Surrogate-model predictions

Compound	Case	Theory	Binding energy (positive if they attract) (P_Ga(0) + Sb_Ga(+2) + 2 e⁻ → P_Ga–Sb_Ga(0)) [eV]
ZB GaAs	substitutional P on the Ga site neighboring substitutional Sb on the Ga site	ML-HSE	0.45